# Learned estimates of DFT results for materials that may not exist

When MnRu₅Si [P4/mmm, no. 123] is calculated with ML-DFT-r2SCAN, the volume-normalised absorption cross-section of a small spherical particle in water over 400–700 nm is 9.5 μm²/μm³.
When HfUAs₂S₂ [Imm2, no. 44] is calculated with ML-DFT-r2SCAN, the volume-normalised absorption cross-section of a small spherical particle in water over 400–700 nm is 12.5 μm²/μm³.
When Cr₂BeNi [Pmmm, no. 47] is calculated with ML-DFT-r2SCAN, the volume-normalised absorption cross-section of a small spherical particle in water over 400–700 nm is 9.8 μm²/μm³.
We ran ML-DFT-r2SCAN on MgNi₄Pd₈ [I4/mmm, no. 139] and found that its volume-normalised absorption cross-section of a small spherical particle in water over 400–700 nm is 17.0 μm²/μm³.
When La₁₀Si₃Bi₃ [P6̄2m, no. 189] is calculated with ML-DFT-r2SCAN, the volume-normalised absorption cross-section of a small spherical particle in water over 400–700 nm is 15.3 μm²/μm³.
We ran ML-DFT-r2SCAN on Ni₃Sn₂S₂ [R3̄m, no. 166] and found that its volume-normalised absorption cross-section of a small spherical particle in water over 400–700 nm is 15.6 μm²/μm³.
We ran ML-DFT-r2SCAN on Ca₃CuF₁₂ [P4/mmm, no. 123] and found that its volume-normalised absorption cross-section of a small spherical particle in water over 400–700 nm is 17.7 μm²/μm³.
We ran ML-DFT-r2SCAN on Sm2Rh3Ga9 [Cmcm] and found that its volume-normalised absorption cross-section of a small spherical particle in water over 400–700 nm is 9.9 μm²/μm³.
When La₅Cu₂Ir [I4/mmm, no. 139] is calculated with ML-DFT-r2SCAN, the volume-normalised absorption cross-section of a small spherical particle in water over 400–700 nm is 20.8 μm²/μm³.
When Y₅AlS₄ [I4/m, no. 87] is calculated with ML-r2SCAN+rVV10, the volume-normalised absorption cross-section of a small spherical particle in water over 400–700 nm is 27.2 μm²/μm³.
When Zr₄Pt₂S [Fd3̄m, no. 227] is calculated with ML-DFT-r2SCAN, the volume-normalised absorption cross-section of a small spherical particle in water over 400–700 nm is 14.2 μm²/μm³.
When Sr₂AuIn [P2₁/m, no. 11] is calculated with ML-DFT-r2SCAN, the volume-normalised absorption cross-section of a small spherical particle in water over 400–700 nm is 39.5 μm²/μm³.
We ran ML-DFT-r2SCAN on La3MgAl2 [P-3m1] and found that its volume-normalised absorption cross-section of a small spherical particle in water over 400–700 nm is 14.8 μm²/μm³.
When NiRhPd [I4mm, no. 107] is calculated with ML-DFT-r2SCAN, the volume-normalised absorption cross-section of a small spherical particle in water over 400–700 nm is 11.4 μm²/μm³.
We ran ML-DFT-r2SCAN on MgPtGaGe₂ [I4̄m2, no. 119] and found that its volume-normalised absorption cross-section of a small spherical particle in water over 400–700 nm is 11.6 μm²/μm³.
When Sc6ZnP2S3 [C2/m] is calculated with ML-DFT-r2SCAN, the volume-normalised absorption cross-section of a small spherical particle in water over 400–700 nm is 21.8 μm²/μm³.